Sc4IrCa12 (No. 229) by ML-r2SCAN meta-GGA → plasma frequency 2.00 eV